Learned estimates of DFT results for known or invented materials.

- tetragonal La2BiO2(101)/orthorhombic BaSiO3(001) stack: ML-r²SCAN+rVV10 with HSE06 band edges (remark: this method failed a lab check) n-type Schottky barrier height 1.6 eV
- TiSi2(021) (Cmcm)/tetragonal SnO2(110) stack: ML-r²SCAN+rVV10 with HSE06 band edges (remark: this method failed a lab check) n-type Schottky barrier height -0.4 eV
- Pm-3n V3Sn(100) on Pa-3 SrN2O6(111): ML-r²SCAN+rVV10 with HSE06 band edges (remark: this method failed a lab check) n-type Schottky barrier height 0.9 eV
- cubic Ag(110)/orthorhombic YF3(010) stack: ML-r²SCAN+rVV10 with HSE06 band edges (remark: this method failed a lab check) n-type Schottky barrier height 3.3 eV
- tetragonal NbP(001)/tetragonal BaMoO4(001) stack: ML-r²SCAN+rVV10 with HSE06 band edges (remark: this method failed a lab check) n-type Schottky barrier height 0.8 eV
- hexagonal Hf(10-11)/rhombohedral TlSbTe2(0001) stack: ML-r²SCAN+rVV10 with HSE06 band edges (remark: this method failed a lab check) n-type Schottky barrier height -0.2 eV
- P63/mmc V2AlC(0001) on Fm-3m PbSe(100): ML-r²SCAN+rVV10 with HSE06 band edges (remark: this method failed a lab check) n-type Schottky barrier height 0.0 eV
- trigonal Sb2Te(0001)/orthorhombic Ag3AsS4(010) stack: ML-r²SCAN+rVV10 with HSE06 band edges (remark: this method failed a lab check) n-type Schottky barrier height 0.4 eV
- cubic Ta(110)/orthorhombic Ag2O3(010) stack: ML-r²SCAN+rVV10 with HSE06 band edges (remark: this method failed a lab check) n-type Schottky barrier height 0.4 eV
- cubic HfRu(110)/orthorhombic BaH2(011) stack: ML-r²SCAN+rVV10 with HSE06 band edges (remark: this method failed a lab check) n-type Schottky barrier height 0.8 eV
- P63/mmc Ti(0001) on I4/mmm Sm2O2Te(101): ML-r²SCAN+rVV10 with HSE06 band edges (remark: this method failed a lab check; 4f levels left out) n-type Schottky barrier height 0.1 eV
- hexagonal YB2(11-20)/orthorhombic BeSiN2(010) stack: ML-r²SCAN+rVV10 with HSE06 band edges (remark: this method failed a lab check) n-type Schottky barrier height 3.1 eV
- hexagonal Nb3S4(10-10)/GaSe(0001) (P-6m2) stack: ML-r²SCAN+rVV10 with HSE06 band edges (remark: this method failed a lab check) n-type Schottky barrier height 0.5 eV
- hexagonal YSi2(10-11)/cubic AgSbF6(110) stack: ML-r²SCAN+rVV10 with HSE06 band edges (remark: this method failed a lab check) n-type Schottky barrier height 0.5 eV
- Cmcm TaB(111) on P312 SrGeTeO6(11-20): ML-r²SCAN+rVV10 with HSE06 band edges (remark: this method failed a lab check) n-type Schottky barrier height 1.0 eV
- cubic InTe(111)/cubic CuBr(110) stack: ML-r²SCAN+rVV10 with HSE06 band edges (remark: this method failed a lab check) n-type Schottky barrier height 1.2 eV
- Pm-3m MgPd(110) on Fd-3m ZnRh2O4(111): ML-r²SCAN+rVV10 with HSE06 band edges (remark: this method failed a lab check) n-type Schottky barrier height 1.0 eV
- tetragonal IrO2(100)/rhombohedral Ba3P2O8(0001) stack: ML-r²SCAN+rVV10 with HSE06 band edges (remark: this method failed a lab check) n-type Schottky barrier height 5.6 eV
- cubic Sr3SnO(100)/cubic TiCoSb(100) stack: ML-r²SCAN+rVV10 with HSE06 band edges (remark: this method failed a lab check) n-type Schottky barrier height 0.5 eV
- W(100) (Pm-3n)/cubic GaP(110) stack: ML-r²SCAN+rVV10 with HSE06 band edges (remark: this method failed a lab check) n-type Schottky barrier height 1.1 eV
- tetragonal YSi2(103)/cubic Li2O(111) stack: ML-r²SCAN+rVV10 with HSE06 band edges (remark: this method failed a lab check) n-type Schottky barrier height 4.0 eV
- cubic MgCu2(110)/cubic CuI(100) stack, fit 4: ML-r²SCAN+rVV10 with HSE06 band edges (remark: this method failed a lab check) n-type Schottky barrier height 1.7 eV
- hexagonal CuS(0001)/orthorhombic SrCaSi(001) stack: ML-r²SCAN+rVV10 with HSE06 band edges (remark: this method failed a lab check) n-type Schottky barrier height 0.6 eV
- Pm-3m MgAu(111) on F-43m ZnS(110): ML-r²SCAN+rVV10 with HSE06 band edges (remark: this method failed a lab check) n-type Schottky barrier height 1.5 eV